Surrogate-model predictions

crystal	functional	remark	result
B2 TbMg(100) grown on cubic ThN(111)	ML-r2SCAN+rVV10	-	separation work 2.43 J/m2
trigonal Co2AlSi2(11-20) grown on orthorhombic Co2Si(101)	ML-r2SCAN+rVV10	-	separation work 4.71 J/m2
tetragonal Nb3B2(100) grown on hexagonal CdS(10-10)	ML-r2SCAN+rVV10	this method failed a lab check: work of separation	separation work 2.17 J/m2
hexagonal AuSn(10-10) grown on zinc-blende ZnTe(100)	ML-r2SCAN+rVV10	this method failed a lab check: work of separation	separation work 0.62 J/m2
hexagonal LaCu2(10-11) grown on CsCl-type HoHg(111)	ML-r2SCAN+rVV10	-	separation work 2.18 J/m2
R-3 CaSnO3(01-12) on C2/c CaGa4O7(100)	ML-r2SCAN+rVV10	-	separation work 1.63 J/m2
tetragonal TaO2(100) grown on cubic Cs2TeBr6(111)	ML-r2SCAN+rVV10	this method failed a lab check: work of separation	separation work 0.37 J/m2
orthorhombic LaYO3(100) grown on rhombohedral KTbS2(10-14)	ML-r2SCAN+rVV10	-	separation work 0.94 J/m2
tetragonal Mn3Ga(001) grown on orthorhombic Gd3GaO6(110)	ML-r2SCAN+rVV10	this method failed a lab check: work of separation	separation work 1.53 J/m2
tetragonal WB(001) grown on hexagonal Tm(10-11)	ML-r2SCAN+rVV10	-	separation work 3.79 J/m2
Im-3m Fe(110) on Fd-3m Si(110)	ML-r2SCAN+rVV10	this method failed a lab check: work of separation	separation work 3.74 J/m2
face-centered cubic Ni(111) grown on tetragonal BaTiO3(100)	ML-r2SCAN+rVV10	this method failed a lab check: work of separation	separation work 1.56 J/m2
cubic NbC(100) grown on tetragonal BaTiO3(100)	ML-r2SCAN+rVV10	this method failed a lab check: work of separation	separation work 1.34 J/m2
Fm-3m Rh2P(110) on P63/mmc Os(0001)	ML-r2SCAN+rVV10	-	separation work 4.18 J/m2
cubic TiC(100) grown on rhombohedral NaTlO2(10-14)	ML-r2SCAN+rVV10	this method failed a lab check: work of separation	separation work 0.75 J/m2
Pnma Pt3Ge2(100) on P-6m2 ZrTe(11-20)	ML-r2SCAN+rVV10	-	separation work 2.74 J/m2
Cmcm LaRh(010) on Pm-3m TbHg(100)	ML-r2SCAN+rVV10	-	separation work 2.03 J/m2
P-6m2 WN(10-12) on Fm-3m HfC(100)	ML-r2SCAN+rVV10	-	separation work 3.33 J/m2
Fm-3m Rh2P(110) on Pm-3m VIr3(100)	ML-r2SCAN+rVV10	-	separation work 4.92 J/m2
P63/mmc C(0001) on F-43m YPtSb(100)	ML-r2SCAN+rVV10	this method failed a lab check: work of separation	separation work 0.29 J/m2
hexagonal MoSe2(0001) grown on orthorhombic BaPdS2(010)	ML-r2SCAN+rVV10	-	separation work 0.43 J/m2
cubic ScPt(110) grown on half-Heusler HoNiSb(110)	ML-r2SCAN+rVV10	this method failed a lab check: work of separation	separation work 2.44 J/m2
Cd(0001) on CaF2(111) (fluorite structure)	ML-r2SCAN+rVV10	this method failed a lab check: a work of adhesion's change between two substrates	ideal work of separation (W_sep) 0.33 J/m2
cubic AlAs(110) grown on rhombohedral SrCN2(01-12)	ML-r2SCAN+rVV10	-	separation work 1.25 J/m2